# A fitted model's guesses for known or invented materials (not simulated directly)

Compound; Functional; Remark; Interfacial work of separation [J m-2]
PbTiO3(100) (P4mm) on a CaBr2(010) (Pnnm) substrate, coincidence cell 2; ML-r²SCAN+rVV10; this method failed a lab check; 0.57